Output of a DFT surrogate for materials that may not exist (not first-principles results):

Formula	Symmetry	Method	G-modulus [GPa]
ZrFeC$_2$	R$\bar{3}$m	ML-r2SCAN meta-GGA	136
Mg$_2$Ti$_6$Cu$_2$Sn$_2$O$_{19}$	R$\bar{3}$	ML-r²SCAN+U	54
Ru$_6$Pd$_6$ZnAlB$_2$Si$_2$	P4mm	ML-DFT (PBEsol)	93
Zn3MnVN4	C2	ML-r2SCAN meta-GGA	55
TaNb$_7$Ni$_4$N$_{16}$	P$\bar{6}$2m	ML-r2SCAN meta-GGA	118
Sc$_2$Co$_6$AgPt$_2$Au	Fmm2	ML-r2SCAN meta-GGA	61
Zn$_3$Sb$_2$P$_4$	P2$_1$/c	ML-r²SCAN+rVV10	36
Nb$_4$In$_2$Cu$_3$Se$_2$S$_{10}$	C2	ML-r²SCAN+rVV10	24
MnIn$_3$Sn$_2$S$_8$	R3m	ML-r2SCAN meta-GGA	16
Mg$_2$O$_3$	C2/c	ML-r²SCAN+U	74
Yb$_8$O$_{10}$(O$_2$)F$_2$	P$\bar{1}$	ML-r2SCAN meta-GGA	64
Ge2Te3	R-3m	ML-r²SCAN+D4	9